Task: estimate the ML-r²SCAN+rVV10 result for 1L MoS$_2$ supported on Pd(111).
Answer: unrelaxed W$_{sep}$ 1.46 J/m²

Task: estimate the ML-r²SCAN+rVV10 result for monolayer MoSi2N4 on Al(111).
Answer: unrelaxed W$_{sep}$ 0.32 J/m²

Q: What does ML-r²SCAN+rVV10 give for monolayer MoSSe (Se side down) on Ni(111)?
A: The unrelaxed W$_{sep}$ is 1.20 J/m².

Task: estimate the ML-r²SCAN+rVV10 result for 1L SnO supported on Mo(111).
Answer: unrelaxed W$_{sep}$ 1.83 J/m²

Q: What does ML-r²SCAN+rVV10 give for 1L MoSSe (Se side down) supported on PtTe?
A: The unrelaxed W$_{sep}$ is 0.34 J/m².

Q: What does ML-r²SCAN+rVV10 give for 1L MoSe$_2$ supported on Td-WTe$_2$?
A: The unrelaxed W$_{sep}$ is 0.27 J/m².

Q: What does ML-r²SCAN+rVV10 give for 1L ZrSe$_2$ supported on Ta(100)?
A: The unrelaxed W$_{sep}$ is 2.52 J/m².

Q: What does ML-r²SCAN+rVV10 give for 1L MoSSe (Se side down) supported on Mg(0001)?
A: The unrelaxed W$_{sep}$ is 0.49 J/m².

Task: estimate the ML-r²SCAN+rVV10 result for 1L WSi$_2$N$_4$ supported on Ni(100).
Answer: unrelaxed W$_{sep}$ 0.78 J/m²

Task: estimate the ML-r²SCAN+rVV10 result for 1L WSSe (Se side down) supported on Au(110).
Answer: unrelaxed W$_{sep}$ 0.73 J/m²

Task: estimate the ML-r²SCAN+rVV10 result for 1L HfS$_2$ supported on Rh(110).
Answer: unrelaxed W$_{sep}$ 2.09 J/m²

Task: estimate the ML-r²SCAN+rVV10 result for 1L GaTe supported on Co(0001).
Answer: unrelaxed W$_{sep}$ 0.98 J/m²

Task: estimate the ML-r²SCAN+rVV10 result for monolayer ZrSe2 on PdBi2.
Answer: unrelaxed W$_{sep}$ 0.46 J/m²

Q: What does ML-r²SCAN+rVV10 give for monolayer antimonene on Nb2CS2?
A: The unrelaxed W$_{sep}$ is 0.30 J/m².

Task: estimate the ML-r²SCAN+rVV10 result for 1L GaTe supported on Sb(01$\bar{1}$2).
Answer: unrelaxed W$_{sep}$ 0.29 J/m²

Task: estimate the ML-r²SCAN+rVV10 result for 1L WSi$_2$N$_4$ supported on RuO$_2$(110).
Answer: unrelaxed W$_{sep}$ 0.41 J/m²

Q: What does ML-r²SCAN+rVV10 give for 1L MoSi$_2$N$_4$ supported on Ag(110)?
A: The unrelaxed W$_{sep}$ is 0.43 J/m².

Task: estimate the ML-r²SCAN+rVV10 result for monolayer SnS on TiSe2.
Answer: unrelaxed W$_{sep}$ 0.35 J/m²

Q: What does ML-r²SCAN+rVV10 give for monolayer GaSe on Sb(01-12)?
A: The unrelaxed W$_{sep}$ is 0.29 J/m².

Q: What does ML-r²SCAN+rVV10 give for monolayer PtTe2 on Mg(10-10)?
A: The unrelaxed W$_{sep}$ is 0.76 J/m².

Q: What does ML-r²SCAN+rVV10 give for monolayer PdSe2 on Ti2CCl2?
A: The unrelaxed W$_{sep}$ is 0.22 J/m².

Q: What does ML-r²SCAN+rVV10 give for 1L InSe supported on Cd(0001)?
A: The unrelaxed W$_{sep}$ is 0.37 J/m².

Q: What does ML-r²SCAN+rVV10 give for 1L α-In$_2$Se$_3$ (octahedral In down) supported on Pb(111)?
A: The unrelaxed W$_{sep}$ is 0.52 J/m².

Task: estimate the ML-r²SCAN+rVV10 result for 1L α-In$_2$Se$_3$ (tetrahedral In down) supported on Td-WTe$_2$.
Answer: unrelaxed W$_{sep}$ 0.24 J/m²

Q: What does ML-r²SCAN+rVV10 give for 1L HfS$_2$ supported on Bi(0001)?
A: The unrelaxed W$_{sep}$ is 0.29 J/m².

Q: What does ML-r²SCAN+rVV10 give for 1L h-BN supported on NbS$_2$?
A: The unrelaxed W$_{sep}$ is 0.29 J/m².

Task: estimate the ML-r²SCAN+rVV10 result for 1L GaSe supported on Co(10$\bar{1}$0).
Answer: unrelaxed W$_{sep}$ 0.79 J/m²

Q: What does ML-r²SCAN+rVV10 give for 1L WS$_2$ supported on IrO$_2$(110)?
A: The unrelaxed W$_{sep}$ is 0.55 J/m².

Q: What does ML-r²SCAN+rVV10 give for 1L WSSe (Se side down) supported on RhTe$_2$?
A: The unrelaxed W$_{sep}$ is 0.31 J/m².

Task: estimate the ML-r²SCAN+rVV10 result for monolayer WS2 on Tl(0001).
Answer: unrelaxed W$_{sep}$ 0.44 J/m²

Q: What does ML-r²SCAN+rVV10 give for 1L ZrSe$_2$ supported on Ir(111)?
A: The unrelaxed W$_{sep}$ is 1.40 J/m².